These notes report only estimates from a machine-learned model of what the named methods would give, not calculations or measurements. Some random noise has been added.

What does ML-estimated DFT-HSE06 give for the pairing energy (neutral pair from neutral constituents, positive means attraction) of the chlorine-scandium pair (Cl_O–Sc_i) in cassiterite (SnO2)? about -0.56 eV.
For the S-S pair (S$_{O}$–S$_{O}$) in cuprite (Cu$_{2}$O), the ML-estimated DFT-HSE06 binding energy (positive if they attract) (between neutral defects) is -0.42 eV.
[ML-estimated DFT-HSE06] The pairing energy (neutral pair from neutral constituents, positive means attraction) for a complex of a F interstitial defect and O incorporated on the N sublattice in h-BN (P63/mmc) is 4.2 eV.
The binding energy (positive if they attract) (between neutral defects) obtained with ML-estimated DFT-HSE06 for the Hf<sub>i</sub>–Li<sub>i</sub> complex in 2H-tungsten diselenide is 0.7 eV.
The ML-estimated DFT-HSE06 prediction for the binding energy (positive if they attract) (between neutral defects) of As on Si's site next to interstitial Hf in beta-Si3N4 (P63/m) is 1.2 eV.
When interstitial Ni next to interstitial vanadium in zinc-blende GaP (F-43m) is treated with ML-estimated DFT-HSE06, the pair binding energy for neutral pair from neutral constituents (positive = bound) is 1.00 eV.
For the pair binding energy (neutral pair from neutral constituents, isolated defects minus complex) of a H dopant on a Se site paired with a B dopant on a W site in 2H-WSe2 (No. 194), ML-estimated DFT-HSE06 yields 1.4 eV.
For the pair binding energy for neutral pair from neutral constituents (isolated defects minus complex) of the complex formed by substitutional aluminum on the lanthanum site and substitutional bismuth on the oxygen site in A-La2O3, ML-estimated DFT-HSE06 yields 1.4 eV.
ML-estimated DFT-HSE06 puts the binding energy E$_b$ (neutral defects, energy cost of separating the pair) for a pair made of the Co interstitial and a Cl atom occupying a N lattice site in c-BN at 1.0 eV.
Note that the ML-estimated DFT-HSE06 binding energy (positive if they attract) (between neutral defects) for the vacancy-Ni pair (V(O)–Ni(i)) in zinc(II) oxide is 1.5 eV.
For reference, the ML-estimated DFT-HSE06 pair binding energy (neutral pair from neutral constituents, isolated defects minus complex) for a complex of substitutional H on the P site and an interstitial Cl atom in ZB indium(III) phosphide is 2.8 eV.
The binding energy of the complex (neutral defects, > 0 is attractive) that ML-estimated DFT-HSE06 assigns to a pair made of C replacing O and interstitial Co (C_O–Co_i) in anatase (TiO2) is 3.3 eV.
